At the ML-r²SCAN+U level, trigonal YFeTeO6 (P-31c) shows an electron effective mass of 13.4 m_e.